Estimated by a model fitted to DFT

We ran estimated r2SCAN+rVV10 on Im-3m Nb(100) on I4/mmm Ba3In2O6(001) (remark: this method failed a lab check: work of separation) and found that its work of separation (WoS) is 2 J/m².
When a film of NbGa3(101) [I4/mmm] on LuPO4(110) [I41/amd] is calculated with estimated r2SCAN+rVV10 (remark: this method failed a lab check: work of separation), the work of separation (WoS) is 0.81 J/m².
When a film of RuO2(110) [P42/mnm] on Sr2NBr(10-11) [R-3m] is calculated with estimated r2SCAN+rVV10 (remark: this method failed a lab check: work of separation), the work of separation (WoS) is 1.38 J/m².
When a film of BAs(110) [F-43m] on KLaTe2(10-14) [R-3m] is calculated with estimated r2SCAN+rVV10, the work of separation (WoS) is 0.57 J/m².
When a film of Co2FeAl(110) [Fm-3m] on ZnSiAs2(110) [I-42d] is calculated with estimated r2SCAN+rVV10 (remark: this method failed a lab check: work of separation), the work of separation (WoS) is 2.38 J/m².
When Pm-3n Nb3Pt(100) on Fdd2 Sr3As4(110) is calculated with estimated r2SCAN+rVV10 (remark: this method failed a lab check: work of separation), the work of separation (WoS) is 2.78 J/m².
When a film of NbAs(001) [I41md] on ZnSe(110) [F-43m] is calculated with estimated r2SCAN+rVV10 (remark: this method failed a lab check: work of separation), the work of separation (WoS) is 1.89 J/m².
When a film of Pt2B(0001) [P63/mmc] on FeAs2(001) [Pnnm] is calculated with estimated r2SCAN+rVV10 (remark: this method failed a lab check: work of separation), the work of separation (WoS) is 2.99 J/m².
We ran estimated r2SCAN+rVV10 on a film of ZrN(100) [Fm-3m] on IrSi(101) [Pnma] and found that its work of separation (WoS) is 2.53 J/m².
We ran estimated r2SCAN+rVV10 on a film of FeNi3(111) [Pm-3m] on Ta2Ni(110) [I4/mcm] and found that its work of separation (WoS) is 5.33 J/m².
When a film of Ti2Se(100) [Pnnm] on TmAu(100) [Pm-3m] is calculated with estimated r2SCAN+rVV10, the work of separation (WoS) is 2.99 J/m².
When P213 CoSi(100) on P4/mmm BaNb7O9(001) is calculated with estimated r2SCAN+rVV10, the work of separation (WoS) is 1.69 J/m².
We ran estimated r2SCAN+rVV10 on a film of TiSi2(010) [Fddd] on ScF3(100) [Pm-3m] (remark: this method failed a lab check: work of separation) and found that its work of separation (WoS) is 0.74 J/m².
We ran estimated r2SCAN+rVV10 on a film of Ni3Si(110) [Pm-3m] on Pd2B(110) [Pnnm] and found that its work of separation (WoS) is 3.94 J/m².
When Fm-3m CaF2(111) on C2/m Lu2Si2O7(010) is calculated with estimated r2SCAN+rVV10, the work of separation (WoS) is 1.13 J/m².
We ran estimated r2SCAN+rVV10 on Fm-3m TbN(100) on P4/nmm BaHI(001) and found that its work of separation (WoS) is 0.27 J/m².